Approximate values: calculated results with some random noise added.

Based on approximate r2SCAN, the Gibbs free energy of grain boundary segregation for the Pd(B) alloy at 450 K is estimated at about -0.1 eV.
For the Au(Pt) alloy at 850 K, we find the approximate r2SCAN Gibbs free energy of grain boundary segregation to be about 0.14 eV.
Within approximate r2SCAN, the Gibbs free energy of grain boundary segregation for the Cu(Co) alloy at 550 K comes to about 0.07 eV.
Going by approximate r2SCAN, the Gibbs free energy of grain boundary segregation for the Au(Nb) alloy at 500 K should be about -0.10 eV.
Note that the approximate r2SCAN Gibbs free energy of grain boundary segregation for the Ru(P) alloy at 600 K is -1.61 eV.
[approximate r2SCAN] The Gibbs free energy of grain boundary segregation for the Mo(Sb) alloy at 400 K is about -1.22 eV.
With the approximate r2SCAN functional, the Gibbs free energy of grain boundary segregation for the Ag(Zn) alloy at 550 K works out to about -0.34 eV.
The approximate r2SCAN data give the Gibbs free energy of grain boundary segregation for the Ru(Ba) alloy at 850 K as about -1.2 eV.
Going by approximate r2SCAN, the Gibbs free energy of grain boundary segregation for the Pt(Ca) alloy at 850 K should be about -0.72 eV.
